Note: every value here is a machine-learned estimate of the named method's result; none was calculated or measured. Some random noise has been added.

Our ML-HSE06 estimate of the pairing energy (isolated neutral defects minus neutral pair, positive if bound) for a complex of one Co atom in an interstitial position and C on the As sublattice at nearest-neighbour separation in In0.5Ga0.5As, with In and Ga in alternate (001) planes (the real alloy is mostly random) is 0.6 eV.
Entry for a monovacancy with one In and three Al substituted in its first shell in germanium: ML-HSE06 total association energy (energy released when the vacancy and all dopants come together, all species neutral) = about 2.2 eV.
The value we adopt for the ML-r2SCAN+rVV10 relaxed work of separation of OsB2(110) (ruthenium diboride structure) covered first with 4.5e14 atoms/cm² of Mn and then with Ir(111) (remark: this method has passed no lab check, and failed one on pairs that react) is 4.40 J/m2.
As for an interface holding Si at a dose of 1.4e15 cm^-2 between Ag(001) and ζ-Fe2N-type V2C(110) (remark: not checked against measurements), the interfacial work of separation with ML-r2SCAN comes out at 1.57 J/m2.
Question: For an extra Ag atom between lattice sites paired with the Cl_P substitutional defect at nearest-neighbour distance in zinc-blende InP, what is the pair binding energy (energy of the isolated neutral defects minus that of the neutral pair) in ML-HSE06? Answer: 0.6 eV.
Q: What is the ML-HSE06 pairing energy (isolated neutral defects minus neutral pair, positive if bound) for the S interstitial next to a single Y atom replacing Ge in SiGe? A: 2.3 eV.
What does ML-HSE06 give for the pairwise binding energy of N on the S sublattice with a single Ti atom replacing Zn as its nearest neighbour in ZnS (remark: all defects neutral)? about 4.2 eV.
ML-HSE06 puts the pairing energy (isolated neutral defects minus neutral pair, positive if bound) for interstitial Hf and substitutional Mg on neighbouring sites in germanium at 2.42 eV.
